A fitted model's guesses for real and hypothetical materials (not calculations)

At the ML-r2SCAN level, Cu3Ge5Pd2Sc10 (#65) shows a reflectance at 650 nm of 48.8 %. At the ML-r2SCAN level, Au2GeSr (#194) shows a reflectance at 650 nm of 60.4 %. At the ML-r2SCAN level, Zn3Ag9Pt2Au4 (P3) shows a reflectance at 650 nm of 76.9 %. At the ML-r2SCAN level, Al4Fe2NiRh (#38) shows a reflectance at 650 nm of 54.9 %. At the ML-r²SCAN+rVV10 level, InNi2Te3 (#164) shows a reflectance at 650 nm of 61.7 %. At the ML-r2SCAN level, Au2Mg6N (#225) shows a reflectance at 650 nm of 65.8 %. According to ML-r2SCAN, Na2YCdF8 (Pmmm) has a reflectance at 650 nm of 6.3 %. According to ML-r2SCAN, Ga4Pt3SnSr2 (#115) has a reflectance at 650 nm of 61.9 %.